ML-r2SCAN predicts that perovskite YScO3 has a predicted least direct gap of 5.09 eV. ML-HSE06 gives BeSiSc2S6 in C2 a predicted least direct gap of 2.68 eV. ML-HSEsol gives AgCuInGaPo4 in I-4 a predicted least direct gap of 0.22 eV. ML-r2SCANh predicts that Li2Si(CN2)3 in Pmmm has a predicted least direct gap of 4.64 eV. ML-HSE06 gives MgBeZnCdTe3Se in C2/c a predicted least direct gap of 2.49 eV. ML-r2SCAN+rVV10 predicts that LiZrI6 in P321 has a predicted least direct gap of 0.81 eV. ML-r2SCAN+rVV10 predicts that Li2AsGaS4 in I-4 has a predicted least direct gap of 2.27 eV. ML-r2SCAN predicts that Ca2LaZr3ZnN7 in C2/m has a predicted least direct gap of 1.09 eV. ML-HSE06 gives BaGeF4 in P4/nmm a predicted least direct gap of 5.31 eV. ML-r2SCAN predicts that Cs2TaO2F4 in C2/m has a predicted least direct gap of 3.47 eV. ML-r2SCAN gives LaYSiO5 in C2/c a predicted least direct gap of 5.20 eV. ML-r2SCAN predicts that Rb2Mn2O3(O2) in C2 has a predicted least direct gap of 1.34 eV.